Machine-learning estimates, not calculations

{"compound": "HfO2", "space_group": "Pca21", "system": "Mo on Hf's site next to interstitial Mn", "method": "ML-estimated HSE06", "binding energy (positive if they attract) (Mo_Hf(+1) + Mn_i(+1) → Mo_Hf–Mn_i(+2)) [eV]": 0.47}
{"compound": "B4 ZnO", "system": "C in place of one Zn atom paired with Ga on the Zn site", "method": "surrogate HSE06", "complex binding energy, C_Zn(+2) + Ga_Zn(+1) → C_Zn–Ga_Zn(+3) [eV]": -0.65}
{"compound": "2H-AlN", "system": "nearest-neighbour configuration of Mg occupying one Al site and In substituting for Al", "method": "estimated HSE06", "binding energy associated with In_Al(0) + Mg_Al(0) → In_Al–Mg_Al(0) [eV]": 0}
{"compound": "β-Ga2O3", "system": "nearest-neighbor pair of molybdenum on the gallium site and an indium atom occupying a gallium site", "method": "surrogate HSE06", "binding energy of the pair in charge state 0 [eV]": 0}
{"compound": "zinc-blende GaP", "system": "Ca on Ga's site next to La on Ga's site", "method": "ML-HSE06", "fixed-charge binding energy (q = -1) [eV]": -0.05}
{"compound": "4H-SiC", "system": "P_C-V_Si pair", "method": "ML-predicted HSE06", "binding energy for P_C(+1) + v_Si(-1) → P_C–v_Si(0) [eV]": 2.44}
{"compound": "monoclinic ZrO2", "system": "complex of an Al atom occupying a Zr site and Re in place of one Zr atom", "method": "ML-estimated HSE06", "binding energy at E_F = mid-gap [eV]": 0.65}
{"compound": "c-Si", "system": "nearest-neighbour configuration of Pt on the Si sublattice and the Ag-on-Si substitution", "method": "estimated HSE06", "binding energy for all-neutral constituents [eV]": 1.54}